Machine-learning estimates for possibly hypothetical materials (not simulated directly).

β-Al$_{0.75}$Ga$_{1.25}$O$_{3}$/β-AlIn$_{0.5}$Ga$_{0.5}$O$_{3}$ heterojunction on a (001) β-Al$_{0.5}$Ga$_{1.5}$O$_{3}$ substrate
functional: an ML model of a dielectric-dependent hybrid with spin–orbit coupling
remark: this method failed a lab check
ΔE$_{c}$ (β-AlIn$_{0.5}$Ga$_{0.5}$O$_{3}$ relative to β-Al$_{0.75}$Ga$_{1.25}$O$_{3}$): -0.56 eV

RhPb$_{2}$ in contact with Cd$_{2}$SeTe(001)
functional: ML-r²SCAN with HSE06 band edges
remark: this method failed a lab check
n-type SBH: 0.05 eV

amorphous Si60Al18Sc11Hf11 oxide
functional: ML-DFT (r2SCAN)
remark: a learned potential made the glass
energy of formation: -3.05 eV atom⁻¹

amorphous Hf51As15Se34
functional: ML-r²SCAN+rVV10
remark: a learned potential made the glass
formation energy E$_{f}$: -1.06 eV atom⁻¹

In0.6875Ga0.3125P/Al0.375Ga0.625As0.5625Sb0.4375 on In0.625Al0.375As(001)
functional: ML-HSE06 with spin–orbit coupling
remark: this method failed a lab check
ΔE$_{c}$ (Al$_{0.375}$Ga$_{0.625}$As$_{0.5625}$Sb$_{0.4375}$ relative to In$_{0.6875}$Ga$_{0.3125}$P): 0.39 eV

ordered Ba$_{5.5}$Sr$_{5}$Ca$_{1.5}$HfO$_{14}$ (P1)
functional: ML-DFT (r2SCAN)
shear elastic modulus: 48.6 GPa

GaAlGe5O13 (P-1), Ga and O on each other's sites, charge: 0
functional: ML-DFT (r2SCAN)
antisite pair formation energy (nearby sites): 10.93 eV

PtCu2Al6 (Immm), (010) surface
functional: ML-DFT (r2SCAN)
surface formation energy: 1.49 J/m2

CuPd(110)/BaO-terminated BaZrO$_{3}$(001) interface
functional: ML-r²SCAN+rVV10 with HSE06 band edges
n-type SBH: 2.25 eV

MnFe2OsSe8 (C2/m)
functional: ML-DFT (r2SCAN)
bulk elastic modulus: 48.6 GPa

ordered Mg$_{0.5}$Zn$_{0.5}$Te (Cm), Zn-on-Te antisite, in the growth that favours it most
functional: ML-r²SCAN+rVV10 with HSE06 band edges
remark: further charges may be stable
formation energy with the Fermi level at midgap: 2.91 eV

CoAl(110) on LaOCl(001) (matlockite structure)
functional: ML-r²SCAN+rVV10
remark: this method failed a lab check
work of interfacial separation per unit area: 0.35 J/m2